Estimates from a network trained on simulations for materials that may not exist

At the ML-r2SCAN+rVV10 level, Na$_{3}$TeS$_{3}$I (R3m) shows a valence-band hole effective mass within the ab plane of 2.7 m_e.
According to ML-r2SCAN+U, BaMgMnF$_{6}$ (P312) has a valence-band hole effective mass within the ab plane of 19 m_e.